The numbers that follow are not calculations or measurements: all are machine-learned estimates of what the specified method would give. Some random noise has been added.

In the case of interstitial Co at the interface between amorphous Zr0.6Tm0.4O1.54N0.17 and Si(001) (remark: an idealized interface; a learned potential made the glass), the energy of segregation (dopant at the optimal interface site minus dopant in the semiconductor) from estimated r2SCAN is -2.34 eV.
The neutral-state binding energy for Ca substituting for Si in the first coordination shell of an extra Ta atom between lattice sites in SiGe, ordered as zinc blende (the real alloy is random), according to estimated HSE06, is 2.0 eV.
Turning to a vacancy whose nearest neighbours include one S and two Mg in germanium, the estimated HSE06 total neutral-cluster binding energy amounts to 4.75 eV.
What does estimated r2SCAN give for the segregation energy (energy change on moving the dopant from inside the semiconductor to its most stable interface site) of one H atom in an interstitial position at the interface between La5Si3 and Ge(001) (remark: an idealized interface)? about -1.2 eV.
For the neutral-state binding energy of the Cu_i defect directly beside S at an interstitial site in C (Fd-3m), estimated HSE06 yields 5.1 eV.
